ML-r2SCAN predicts that Os4AgGa (Pmmn) has a total solar absorptance of an opaque surface of 37.9 %. ML-r2SCAN gives Hf2NbPb (P4/mmm) a total solar absorptance of an opaque surface of 45.5 %. ML-r2SCAN gives Ba<sub>2</sub>La<sub>3</sub>Al<sub>5</sub>Sn (#187) a total solar absorptance of an opaque surface of 44.4 %. ML-r2SCAN gives Mg3Co4GaSnGe3 (P4/nmm) a total solar absorptance of an opaque surface of 44.7 %. ML-r2SCAN+rVV10 predicts that Ag3TiTe4 (Cmmm) has a total solar absorptance of an opaque surface of 54.5 %. ML-r2SCAN gives Nb<sub>3</sub>Ni<sub>2</sub>Pt (#123) a total solar absorptance of an opaque surface of 33.1 %. ML-r2SCAN predicts that Ti<sub>4</sub>MoCo (#156) has a total solar absorptance of an opaque surface of 38.7 %. ML-r2SCAN+rVV10 predicts that SnAsS3 (R3m) has a total solar absorptance of an opaque surface of 61.8 %.